Wherever a method is named below, the value is a machine-learned estimate of what it would give, not a calculation or measurement. Some random noise has been added.

Going by ML-estimated DFT-r2SCAN, the film-substrate work of separation (including relaxation, with the impurity remaining on the surface where it is more stable) for Au(001) deposited over sulfur at an areal density of 12.4 nm^-2 on MoO₂(010) (tugarinovite structure) (remark: not checked against measurements) should be 0.2 J m⁻².
The short answer is that the ML-estimated r2SCAN+rVV10 impurity-modified work of separation for a film of Na(110) on ZrO₂(210) (polar orthorhombic hafnia structure) with boron at 1.56 monolayer coverage at the interface (remark: this method failed a lab check: a work of adhesion's change between two substrates) is about 1.00 J m⁻².
Property: relaxed adhesion energy (work per area to split the interface, minimized over which surface keeps the impurity); system: a layer of Al(001) on a substrate of Ga₂O₃(010) (β-gallia structure) with 5.8 atoms/nm² of fluorine sandwiched between them (remark: this method failed a lab check: a work of adhesion's change between two substrates); ML-estimated r2SCAN+rVV10 value: 2.2 J m⁻².
For the RuAl(110)/HfO₂(111) (baddeleyite structure) junction incorporating magnesium at a dose of 4.1e14 cm^-2 (remark: not checked against measurements), the interfacial work of separation expected from ML-estimated DFT-r2SCAN is 0.9 J m⁻².
If ML-estimated DFT-r2SCAN is used for an interface holding chlorine at a coverage of 0.36 ML between TiN(001) and Ti-ended Ti₃AlC₂(0001) (312 MAX structure) (remark: not checked against measurements), the resulting film-substrate work of separation (including relaxation, with the impurity remaining on the surface where it is more stable) is about 0.4 J m⁻².
Entry for an interface holding hydrogen at a coverage of 1.67 ML between Ba(110) and B-ended VB₂(0001) (aluminium diboride structure) (remark: not checked against measurements): ML-estimated DFT-r2SCAN separation energy per unit area (after relaxation, impurity kept on the side that minimizes the energy) = 1.3 J m⁻².
[ML-estimated r2SCAN+rVV10] The relaxed work of separation for an interface holding 8.5e14 carbon atoms per square centimetre between Nb(110) and MgO(001) (rock salt structure) (remark: this method failed a lab check: a work of adhesion's change between two substrates) is 0.69 J m⁻².
The ML-estimated r2SCAN+rVV10 data give the relaxed adhesion energy (work per area to split the interface, minimized over which surface keeps the impurity) for Ti-ended Ti₅Si₃(10-11) (Mn5Si3 structure) coated with Ag(111), with 6.6e14 atoms/cm² of sulfur at the boundary (remark: this method has passed no lab check, and failed one on pairs that react) as 1.0 J m⁻².
Applied to an overlayer of Cu(111) on WSi₂(001) (molybdenum disilicide structure) with carbon impurities at 1.2e15 cm⁻² at the buried interface (remark: not checked against measurements), ML-estimated DFT-r2SCAN gives the separation energy per unit area (after relaxation, impurity kept on the side that minimizes the energy) as about 1.1 J m⁻².
The value we adopt for the ML-estimated r2SCAN+rVV10 relaxed work of separation (impurity left on the energetically preferred surface) of the Cu(111)/Ti₂N(111) (anti-rutile structure) stack with chlorine impurities at 1.2e15 cm⁻² between the layers (remark: this method has passed no lab check, and failed one on pairs that react) is 1.60 J m⁻².
The short answer is that the ML-estimated r2SCAN+rVV10 relaxed work of separation (cost per unit area of detaching the film, with the impurity on the more favourable face) for a film of Sn(100) on TiSi₂(010) (C54 structure) with 4.9e14 chlorine atoms per square centimetre at the interface (remark: this method has passed no lab check, and failed one on pairs that react) is 0.6 J m⁻².
For a system consisting of the Ta(110)/ZrN(001) (rock salt structure) interface with chromium at an areal density of 6.7 nm^-2 (remark: not checked against measurements), the ML-estimated DFT-r2SCAN impurity-modified work of separation is about 3.49 J m⁻².
The entry for Cr(110) on TaN(110) (rock salt structure) with 2.4 hydrogen atoms per square nanometre trapped beneath the film (remark: not checked against measurements) records the ML-estimated DFT-r2SCAN interfacial work of separation as 4.0 J m⁻².
The ML-estimated r2SCAN+rVV10 relaxed adhesion energy (work per area to split the interface, minimized over which surface keeps the impurity) for NbC(001) (rock salt structure) coated with Mo(110), with nitrogen at 8.0 atoms per nm² at the boundary (remark: this method has passed no lab check, and failed one on pairs that react) is 1.95 J m⁻².
According to ML-estimated r2SCAN+rVV10, the impurity-modified work of separation for a film of Ir(111) on HfO₂(110) (polar orthorhombic hafnia structure) with 2.7e14 atoms/cm² of hydrogen at the interface (remark: this method failed a lab check: a work of adhesion's change between two substrates) equals 1.7 J m⁻².
Q: What is the ML-estimated r2SCAN+rVV10 separation energy per unit area (after relaxation, impurity kept on the side that minimizes the energy) for the Ag(111)/HfO₂(101) (tetragonal zirconia structure) junction incorporating boron at an areal density of 2.2 nm^-2 (remark: this method failed a lab check: a work of adhesion's change between two substrates)? A: about 0.8 J m⁻².
With ML-estimated r2SCAN+rVV10, the work of separation (relaxed separated slabs minus the joined interface, per unit area, with the impurity on its preferred side) for Sb(0001) deposited over an amount of nitrogen equivalent to 0.57 ML on Re-ended ReB₂(0001) (rhenium diboride structure) (remark: this method has passed no lab check, and failed one on pairs that react) is 1.1 J m⁻².
